Machine-learning estimates, not calculations

- tetragonal Zr3Te(101) on an orthorhombic InVO4(010) substrate: ML-predicted r2SCAN+rVV10 (remark: this method failed a lab check: work of separation) W_sep 3.21 J m-2
- cubic TmAu(111) on a hexagonal NbSe2(0001) substrate: ML-predicted r2SCAN+rVV10 W_sep 2.02 J m-2
- FeB-type ZrGe(110) on a cubic TmMg(100) substrate: ML-predicted r2SCAN+rVV10 W_sep 2.51 J m-2
- cubic V3Ge(111) on a hexagonal WS2(0001) substrate: ML-predicted r2SCAN+rVV10 (remark: this method failed a lab check: work of separation) W_sep 1.34 J m-2